Approximate values from a learned model (not first-principles results):

[ML-r²SCAN+rVV10] In2P2S6 (Pc), 300 K: isotopically pure lattice thermal conductivity = 0.68 W/(m·K)
[ML-HSE06] Co3V(PO4)6 (P1): predicted bandgap energy = 0.79 eV
[ML-r2SCAN] Mg6RhBi2 (P-62m), (10-11) face: surface energy γ = 0.62 J m⁻²
[ML-r2SCAN] Sr2Nb2O7 (Fd-3m), (110) face: E_vac − E_VBM = 4.73 eV
[ML-r²SCAN+rVV10] Ba2CaTe3 (P-3m1), (0001) face: surface energy γ = 0.74 J m⁻²
[ML-r2SCAN] SrPdCa4 (Cmcm), (010) face: work function φ = 2.67 eV
[ML-r²SCAN and r²SCAN+rVV10] GeTeSe4 (Aea2): ε_inf = 8.2
[ML-r²SCAN+rVV10] Ba2CoS3 (Pnma): predicted bandgap energy = 1.16 eV
[ML-r²SCAN+rVV10] Rb4AlSe3 (C2/m), V_Se^×, in the selenium-rich limit: formation enthalpy = 4.04 eV
[ML-HSE06] non-crystalline Ge15As34Sb12S39 (remark: a learned potential made the glass): predicted band gap excluding tail states = 2.09 eV
[ML-r2SCAN] Sc2SiCl2 (R-3m): predicted bandgap energy = 0.08 eV
[ML-r2SCAN] Sr3Hf in contact with amorphous HfO2 (remark: a learned potential made the glass): unrelaxed W_sep = 2.75 J m⁻²
[ML-r2SCAN] YAu2Zn9 (P2/m): ωp = 4.73 eV
[ML-r²SCAN+U] RuWO4 (P-1) (remark: without LO-TO splitting): highest-frequency Γ mode without LO–TO splitting = 811 cm-1
[ML-r2SCAN] (Mg,Cs)Ox-inserted amorphous SiO2/HfO2 (inserted cations: 75% Mg, 25% Cs) (remark: a learned potential made the glass; this method failed a lab check; the HfO2 is largely crystalline): Vth shift = -0.841 V
[ML-HSE06 on a learned potential's paths] Al4In4Sb7P (P-1), In migration by the vacancy mechanism, charge: 3, path: the easiest: diffusion energy barrier = 1.39 eV
[ML-r2SCAN] amorphous Si85Zr15 oxide (remark: a learned potential made the glass): εs = 4.92
[ML-r²SCAN+U] Ba3Zn3Cr2O10 (R-3c), (0001) face, from the bulk band edges: E_vac − E_VBM = 3.84 eV
[ML-r²SCAN+rVV10 with HSE06 band edges] film of RuAl(110) on CaMoO4(001): ΦBn = 0.71 eV
[ML-r2SCAN] Zn3Ga on amorphous ZrO2 (remark: a learned potential made the glass; this method failed a lab check): EWF = 3.90 eV
[an ML model of a dielectric-dependent hybrid + SOC] β-Ga1.75In0.25O3/β-AlGa0.75In0.25O3 interface on a (010) β-Al0.5Ga1.5O3 substrate (remark: this method failed a lab check): valence band offset ΔEv (positive if lower in β-AlIn0.25Ga0.75O3) = 0.06 eV
[ML-r2SCAN] Nb2Cu14Ni2O11 (P-1): heat of formation = -0.95 eV atom⁻¹
[ML-r2SCAN] Ni3Mo2PdO11 (R-3m), 300 K: isotopically pure lattice thermal conductivity = 8.2 W/(m·K)
[ML-r²SCAN+rVV10] NaBaUS4 (Imma): hole effective mass mp* = 5.0 m_e